Estimates from a network trained on simulations for known or invented materials (not calculations).

[ML-r²SCAN] BaLa₈Ga₅ (I4/m): net magnetic moment μ = 0.004 μB per atom
[ML-r²SCAN] ZnSi₂₉N₄₀ (Pm): net magnetic moment μ = 0.000 μB per atom
[ML-BEEF-vdW] Sc₅AuZn₂ (I4/mmm): net magnetic moment μ = 0.003 μB per atom
[ML-HSE06] AgMg₂InS₄ (I4̄): net magnetic moment μ = 0.000 μB per atom
[ML-r²SCAN] MgGa₄As₄Te (R3m): net magnetic moment μ = 0.000 μB per atom
[ML-HSE06] K₃CeY₂Se₆ (C2/m): net magnetic moment μ = 0.074 μB per atom
[ML-r²SCAN+U] PtReO₄ (P2/c): net magnetic moment μ = 0.000 μB per atom
[ML-r²SCAN] Mo₂PtIr (Pmm2): net magnetic moment μ = 0.000 μB per atom
[ML-r²SCAN] Pd₆Cu₅In (Cmmm): net magnetic moment μ = 0.000 μB per atom
[ML-r²SCAN] Ta3Ag6Ir9Se8S16 (P21/m): net magnetic moment μ = 0.000 μB per atom
[ML-r²SCAN+rVV10] Na2BeF4 (Pnma): net magnetic moment μ = 0.000 μB per atom
[ML-r²SCAN+rVV10] Ba₄La₅Nd₂Te₂O₁₀ (Cmce) (remark: 4f moments left out): net magnetic moment μ = 0.001 μB per atom